Estimates, from a fitted model

# ML-estimated ε_0; ML-estimated band gap [eV]; ML-estimated mean atomic volume [Å³]; ML-estimated volume modulus [GPa]; ML-estimated thermal conductivity κ [W/(m K)]
LiAgMoO₄, 8.0, 3.32, 13.3, 65, 1.2
Ag3HgI5, 8.1, 2.32, 35, 15.0, 0.30
EuHo₃B₄O₁₂, 11.5, 3.59, 11.2, 154, 5.0
AgCr2LiO7, 9.5, 1.77, 13.1, 46.9, 1.5
KNaV₂ZnO₇ (space group Pmc2₁, orthorhombic), 8.2, 2.94, 15.0, 37.8, 1.7
Eu2Ti3CuO10, 34.7, 2.69, 11.6, 173, 2.6
Ba₂TbNb₀.₈₅Ta₀.₁₅Eu₀.₀₁₈O₆.₀₄ (space group I4/m, tetragonal), 40.8, 3.83, 15.1, 144, 2.3
Zr3SnO8 (space group Pbcn), 21.5, 4.93, 11.8, 184, 5.2
Ba2Ti3O8, 65, 3.30, 13.2, 119, 2.3
LiC₂P₃O₁₂, 4.88, 8.16, 12.4, 33.2, 2.5
Sr5Sb1.7Nb2.3O15, 26.4, 3.76, 13.4, 130, 1.5
CaSiP₂, 16.3, 2.06, 21, 65, 7.7
CuRuSeF₁₂, 4.56, 2.42, 14.1, 16.0, 1.3
La₀.₀₄₅₅Ga₀.₈₆₄₅Se₂ (space group Pa3̄, cubic), 13.5, 1.90, 26, 28.9, 1.2
Cs2YSbF10, 6.4, 6.45, 18.1, 23.3, 0.77
AgTa0.46Nb0.54O3, 402, 2.77, 12.2, 153, 1.9
Be₀.₁₂Mg₀.₈₈O, 10.1, 7.65, 9.1, 164, 14
Bi₂Te₂O₉, 19.7, 2.84, 13.2, 93, 2.7
Sr0.16Ba1.84NbMo0.02InO6.06, 31.8, 3.52, 14.2, 148, 3.2
NaSr₂Sn₂ClO₁₀, 12.5, 4.56, 14.2, 76, 1.3
EuNaP₄S₁₂, 8.1, 2.10, 24, 21.0, 1.5
LaSc2ClO4, 16.6, 5.34, 15.1, 99, 3.7
LuSnTaO6, 18.4, 4.25, 12.2, 182, 4.5
Li₃PCo₀.₀₅₃₁Y₀.₀₀₅₉F₄.₀₈₉, 6.0, 4.40, 11.1, 39.4, 2.2
Sr₄CaTa₄O₁₅, 34.4, 4.38, 13.4, 131, 1.4
Ca3LaTa3O12, 31.0, 4.57, 13.1, 134, 1.5
KAgAs₂C₂, 6.4, 2.62, 27, 16.9, 2.4
K₅WO₄N, 8.7, 3.03, 19.6, 33.6, 1.2
Ba₂ZnSi₂GeO₉, 8.9, 5.36, 14.6, 86, 1.9
Tl₂PtBr₄, 11.3, 1.67, 33, 14.2, 0.50
Na3MoHO5, 6.4, 4.30, 13.5, 35.9, 2.0
B0.25Ga0.75N, 10.2, 3.99, 10.1, 224, 20